Learned estimates of DFT results for materials that may not exist (not first-principles results)

## Si15As16Se47S22 glass
ML-r2SCAN+rVV10 results
remark: a learned potential made the glass
Young's modulus: 12 GPa

## Ta32Si63O5 glass (ρ = 2.690 g/cm³)
ML-r2SCAN+rVV10 results
remark: a learned potential made the glass
Young's modulus: 181 GPa

## In50Ge8S42 glass
ML-r2SCAN+rVV10 results
remark: a learned potential made the glass
Young's modulus: 44 GPa

## amorphous Hf77Ge15Sb8 oxide
ML-r2SCAN+rVV10 results
remark: a learned potential made the glass
Young's modulus: 131 GPa